Rough figures, taken from calculations and perturbed at random

approximate HSE06 gives N at an O site paired with a missing O atom in hexagonal GeO2 (remark: N_O–v_O(0) has rearranged away from the named sites) a binding energy of the 0 complex of 1.42 eV.